However they are worded, all statements below give machine-learned estimates of the named method's results, not calculations or measurements. Some random noise has been added.

The pair dissociation energy (energy needed to split the neutral pair into isolated neutral defects) obtained with ML-estimated HSE06 for a single Cl interstitial in the first coordination shell of interstitial Li in rutile GeO2 is 2.3 eV.
For the P_O substitutional defect directly beside the F-on-O substitution in HfO2 (P21/c), the defect-pair binding energy (all species neutral, positive for attraction) at the ML-estimated HSE06 level of theory is 2.9 eV.
The pair binding energy for a complex of the Pd_i defect and the B_i defect at nearest-neighbour separation in polar orthorhombic HfO2 (remark: all defects neutral), according to ML-estimated HSE06, is 1.63 eV.
The table lists the ML-estimated HSE06 binding energy (energy released when two neutral defects form a neutral pair) for substitutional C on the O site next to Ni substituting for Cu in Cu2O as 1.55 eV.
If ML-estimated HSE06 is used for the 1NN complex of the Be vacancy with substitutional B on the Be site in wurtzite BeO, the resulting binding energy (cost of moving the two defects far apart, all species neutral) is 6.2 eV.
If ML-estimated HSE06 is used for a complex of an empty Mo lattice site and one B atom adsorbed on the sheet at nearest-neighbour separation in monolayer MoS2, the resulting binding energy (neutral pair relative to its separate neutral parts, positive if bound) is 4.5 eV.
For reference, the ML-estimated HSE06 pairing energy (isolated neutral defects minus neutral pair, positive if bound) for the Pt_i defect paired with Hf at an interstitial site at nearest-neighbour distance in bulk 2H-MoS2 is 0.4 eV.
[ML-estimated HSE06] The binding energy (drop in energy from two distant neutral defects to one neutral pair) for the nearest-neighbour pair of interstitial H and H occupying one S site in ZnS is 3.5 eV.
